Q: What does ML-r2SCAN+rVV10 on a learned potential's paths give for Ga vacancy migration in GaSb in F4̄3m (ion charge: 3, path: the easiest)?
A: The migration barrier Em is 1.6 eV.

Q: What does ML-r²SCAN give for the (111) HfMgC surface in F4̄3m?
A: The E_surf is 1.3 J/m2.

Task: estimate the ML-r²SCAN result for NaZn₂La₇Fe₂O₁₆ in P2₁/c.
Answer: predicted band gap 1.9 eV

Task: estimate the ML-r²SCAN result for the (103) Ti₂Ga surface in I4/mcm.
Answer: E_surf 2.0 J/m2

Task: estimate the ML-r2SCAN+D3 result for a-GeSeS (atomic ratio Ge:Se:S = 28:24:48) (remark: a learned potential made the glass).
Answer: formation energy E_f -0.2 eV per atom

Q: What does ML-PBEsol+SOC give for Ni₅GaP in P4/mmm?
A: The electron-phonon resistivity at 300 K is 17 μΩ-cm.

Q: What does ML-r²SCAN give for a dilute Ru dopant in Au?
A: The heat of solution ΔH_sol from the pure element is 1.4 eV.

Q: What does ML-r2SCAN+rVV10 with HSE06 band edges give for Ac on the Sb site (Ac(Sb)) in AcSbS₃ in P2₁2₁2₁ (defect formation energy minimized over growth conditions) (remark: further charges may be stable)?
A: The midgap formation energy is 0.5 eV.

Task: estimate the ML-r²SCAN result for a dilute Y dopant in In in Fm3̄m.
Answer: heat of solution ΔH_sol from the pure element -1.5 eV

Q: What does ML-r2SCAN+rVV10 with HSE06 band edges give for the Os(0001)/LiCl(001) interface?
A: The n-type Schottky barrier height is 4.3 eV.

Q: What does ML-r2SCAN+rVV10 give for Au(110)/1L PbI₂?
A: The work of separation without relaxation is 0.5 J/m2.

Task: estimate the ML-r²SCAN result for a dilute Ti dopant in Y in P6₃/mmc.
Answer: heat of solution ΔH_sol from the pure element 0.8 eV

Q: What does ML-r2SCAN+U give for a neutral Nb vacancy in MgNb2V2O8 in C2 (Nb-rich)?
A: The formation enthalpy is 4.3 eV.

Task: estimate the ML-r²SCAN result for N3W on amorphous SiO2 (remark: a learned potential made the glass; this method failed a lab check).
Answer: effective work function of the metal on the dielectric 4.2 eV

Task: estimate the ML-r2SCAN+rVV10 result for P63/mmc MnBi(10-10) on P-6m2 WC(10-10), fit 4 (remark: this method failed a lab check).
Answer: work of separation W_sep 1.9 J/m2

Task: estimate the ML-r2SCAN+rVV10 result for Hg₇Cd₈RuTe₈S₈ in P1.
Answer: bulk elastic modulus 50 GPa